Surrogate-model predictions

monoclinic HfO2 (#14), complex of titanium substituting for hafnium and tantalum substituting for hafnium (TiHf–TaHf) / ML-hybrid DFT (HSE06) / binding energy (neutral pair from neutral constituents, isolated defects minus complex): 1.16 eV